- Ga (Fm-3m), dilute Mo solute: ML-r2SCAN meta-GGA heat of solution ΔH_sol from the pure element 0.18 eV
- PbI2 (0001) (P63mc) [4H polytype]/Si (111) (Fd-3m) heterostructure: ML-r2SCAN+rVV10 with HSE06 band edges ΔE_v (PbI2 relative to Si) -1.52 eV
- NiCu3 (C2/m): ML-r2SCAN meta-GGA electron-phonon resistivity at 300 K 2.70 μΩ cm
- amorphous SiO2/HfO2 with an oxide layer of 75% B and 25% Li: ML-r2SCAN meta-GGA (remark: a learned potential made the glass; this method failed a lab check; the HfO2 is largely crystalline) V_t shift -0.582 V
- Cd5Zn4Te3O18 (C2/c), (1 0 0) surface: ML-r2SCAN meta-GGA surface energy per unit area 0.85 J/m²
- Fr2SnTeS2 (C2/m), Fe_Te: ML-r2SCAN+rVV10 with HSE06 band edges (remark: further charges may be stable) charge-state transition level (0/−) referenced to the VBM 1.88 eV
- Ba4Gd2O7 (P21/c): ML-r2SCAN meta-GGA ΔE_f -3.12 eV atom⁻¹
- Co3Ni3C (P-3m1): ML-r2SCAN meta-GGA intraband plasma frequency 3.44 eV